## Mn2TeSe [Pmn21]
ML-r2SCAN+rVV10 results
predicted energy band gap: 1.59 eV

## CrTiSe2 [P-3m1], (0001) surface
an ML model of the study of adsorption in HSE06+D4 (starting from r2SCAN's structures) results
adsorption energy E_ads of OH calculated using HSE06 with the D4 dispersion correction: -1.52 eV

## B4 Ho2 Ni5 [C2/m], (131) facet
ML-r²SCAN results
surface energy σ: 1.92 J m-2

## GeF₂(100) on a TeO₂(110) substrate
ML-r2SCAN+rVV10 with HSE06 band edges results
valence band discontinuity ΔEv (positive if higher in the film): -0.02 eV

## Al32 As31 Bi1 [P-43m], Nb substitutional on Bi
ML-r2SCAN with HSE06 band edges results
remark: further charges may be stable
donor level (+1/0) above Ev: 0.47 eV

## Au4 Sc1 Zn3 [P4/mmm]
ML-r²SCAN results
ħω_p: 6.57 eV

## Ca2 Lu1 Sc1 Se5 [Cmc2₁]
ML-r2SCAN and r2SCAN+rVV10 results
high-frequency dielectric constant: 6.72

## GaN/a-Ta₀.₉La₀.₁O₂.₄ interface
ML-r2SCAN with hybrid band edges results
remark: a learned potential made the glass; this method failed a lab check
conduction band discontinuity (insulator minus the semiconductor): 1.35 eV

## B3 Ru12 Zr1 [R3], (01-12) facet
ML-RPBE results
DFT-RPBE adsorption energy E_ads of N: -1.03 eV

## Pm-3m LuMg(100) on F-43m AlAs(110)
ML-r2SCAN+rVV10 with HSE06 band edges results
remark: this method failed a lab check
barrier height ΦBn: 0.73 eV

## a-W₀.₇Li₀.₃
ML-r²SCAN results
remark: a learned potential made the glass; the modulus is about 15% above a fully relaxed glass's
modulus of elasticity: 135 GPa

## S3 Sn1 Sr1 [Pnma], (101) facet, from the bulk band edges
ML-HSE results
valence band maximum below the vacuum level: 6.22 eV

## C18H16Cl2 [P-1]
ML-r2SCAN+rVV10 results
electron effective mass m*: 3.6 m_0

## I41/a CaWO4(101) on P-3m1 Ge2Sb2Te5(0001)
ML-r2SCAN+rVV10 results
remark: this method failed a lab check
ideal work of separation: 0.31 J m-2

## glassy Ge₀.₆₁Hf₀.₃₉O₂
ML-r2SCAN+rVV10 results
remark: a learned potential made the glass
modulus of elasticity: 83 GPa

## CsRbK2OCl2 [I4mm], Cl migration by the vacancy mechanism, charge: 2, path: the easiest
ML-HSE06 on a learned potential's paths results
barrier height for migration: 0.66 eV